ML-r²SCAN predicts that amorphous SiO2/HfO2 with an oxide layer of 75% Y and 25% Ga (remark: a learned potential made the glass; this method failed a lab check; the HfO2 is largely crystalline) has a V$_t$ shift of -0.295 V.